Surrogate-model predictions

When a substitutional Cl dopant paired with a C vacancy in diamond (carbon) is calculated with ML-estimated HSE06 (remark: shallow levels aren't counted), the (−2/−1) level relative to the valence band maximum is 5.24 eV.
When La on In's site next to Sn on In's site in CuAu-I ordered InGaAs2 (P-4m2) (an ordered alloy) is calculated with estimated HSE06, the association energy (energy released on pairing) for (La$_{In}$–Sn$_{In}$)$^{•}$ from La$_{In}^{×}$ + Sn$_{In}^{•}$ is 0.01 eV.
We ran ML-predicted HSE06 on C on Si's site next to In on Si's site in beta-Si3N4 (P63/m) (remark: shallow levels aren't counted) and found that its (0/+1) level relative to the valence band maximum is 0.17 eV.
When In substituting for Hf paired with Y substituting for Hf in polar orthorhombic hafnium dioxide (Pca2$_1$, orthorhombic) is calculated with ML-predicted HSE06, the association energy (energy released on pairing) for Fermi level at the host's own trapped hole's level is 0.66 eV.
When the Mn–vacancy pair moving on the Si sublattice in 4H-silicon carbide (charge state 0) is calculated with ML-r2SCAN, the migration barrier is 4.63 eV.
When Nb substituting for Ge paired with Y substituting for Ge in α-quartz germanium oxide is calculated with ML-estimated HSE06, the association energy (energy released on pairing) for (Nb$_{Ge}$–Y$_{Ge}$)′ from Nb$_{Ge}^{×}$ + Y$_{Ge}$′ is 0.34 eV.
When antisite Hf on the Zr sublattice paired with P substituting for Hf in HZO (Pc, monoclinic) (alloy in an ordered configuration) is calculated with surrogate HSE06 (remark: shallow levels aren't counted), the (−3/−1) level relative to the valence band maximum is 4.92 eV.
We ran ML-predicted HSE06 on Sn substituting for Al paired with Ti substituting for Al in wurtzite aluminum nitride and found that its association energy (energy released on pairing) for (Sn$_{Al}$–Ti$_{Al}$)$^{•}$ from Sn$_{Al}^{•}$ + Ti$_{Al}^{×}$ is 0.1 eV.
We ran ML-estimated HSE06 on a substitutional Be dopant paired with a Na interstitial in c-silicon and found that its association energy (energy released on pairing) for (Be$_{Si}$–Na$_{i}$)′ from Be$_{Si}$′′ + Na$_{i}^{•}$ is 0.95 eV.
When Li substituting for In paired with the P vacancy in ZB indium(III) phosphide is calculated with ML-HSE06 (remark: shallow levels aren't counted), the (−1/+1) level relative to the valence band maximum is 0.77 eV.
When interstitial C (C$_{i}$) diffusion in β-gallia (charge state +2) is calculated with ML-predicted HSE06, the migration barrier is 1.42 eV.
When F substituting for O paired with a Cr interstitial in bixbyite indium sesquioxide is calculated with ML-estimated HSE06 (remark: shallow levels aren't counted), the (+3/+4) level relative to the valence band maximum is 1.01 eV.
When O substituting for N paired with a Co interstitial in boron nitride (F$\bar{4}$3m, cubic) is calculated with ML-HSE06, the association energy (energy released on pairing) for (O$_{N}$–Co$_{i}$)$^{••}$ from O$_{N}^{•}$ + Co$_{i}^{•}$ is -1.2 eV.
When Hf substituting for Zr paired with In substituting for Zr in m-zirconium oxide is calculated with ML-predicted HSE06 (remark: shallow levels aren't counted), the (−1/0) level relative to the valence band maximum is 0.57 eV.
When La on Zn's site next to a vacancy of Se in zinc-blende ZnSe (F-43m) is calculated with ML-estimated HSE06 (remark: shallow levels aren't counted), the (−1/+1) level relative to the valence band maximum is 1.9 eV.
When Zn migration by the vacancy mechanism in CoSi2 (Fm-3m) (fluorite-type, on Si's site, paired with a vacancy of Si) is calculated with estimated r2SCAN, the migration barrier is 1.76 eV.